Approximate values from a learned model

| compound | functional | remark | work of separation W_sep [J m⁻²] |
|---|---|---|---|
| Bi(0001)/TaN-terminated ε-Fe2N-structured Ta2N(−12−11) interface | ML-r2SCAN+rVV10 | this method failed a lab check | 1.52 |
| Pt(111)/C(111) (diamond type) interface | ML-r2SCAN+rVV10 | this method failed a lab check | 2.08 |
| Na(110)/rock salt-structured NaF(001) interface | ML-r2SCAN+rVV10 | this method failed a lab check | 0.20 |
| Ca(111)/ilmenite-structured MgTiO3(10−14) interface | ML-r2SCAN+rVV10 | this method failed a lab check | 1.51 |
| Mg(0001)/Al2O3(0001) (corundum type) interface | ML-r2SCAN+rVV10 | this method failed a lab check | 1.01 |
| Cu(001)/anti-rutile-structured Ti2N(111) interface | ML-r2SCAN+rVV10 | this method failed a lab check | 2.86 |
| TiN(001) on OsO2(101) (rutile structure) | ML-r2SCAN+rVV10 | this method failed a lab check | 2.65 |
| Al(001)/rutile-structured SnO2(100) interface | ML-r2SCAN+rVV10 | this method failed a lab check | 2.87 |
| NiAl(110)/B-type pentoxide-structured Nb2O5(111) interface | ML-r2SCAN+rVV10 | this method failed a lab check | 0.98 |
| Cd(0001)/C-terminated antiperovskite-structured Ti3AlC(111) interface | ML-r2SCAN+rVV10 | this method failed a lab check | 1.86 |
| Pt(001) on N-ended Ta2N(11−21) (ε-Fe2N structure) | ML-r2SCAN+rVV10 | this method failed a lab check | 3.49 |
| CuZn(110)/SiO2(111) (α-cristobalite type) interface | ML-r2SCAN+rVV10 | this method failed a lab check | 0.57 |
| Cu(001)/rhenium trioxide-structured ReO3(110) interface | ML-r2SCAN+rVV10 | this method failed a lab check | 1.10 |
| Pd(111)/valentinite-structured Sb2O3(100) interface | ML-r2SCAN+rVV10 | this method failed a lab check | 0.99 |
| CuPd(110) on Ta3N5(011) (pseudobrookite structure) | ML-r2SCAN+rVV10 | this method failed a lab check | 1.74 |
| W(110)/TaN-terminated ε-Fe2N-structured Ta2N(10−11) interface | ML-r2SCAN+rVV10 | this method failed a lab check | 3.93 |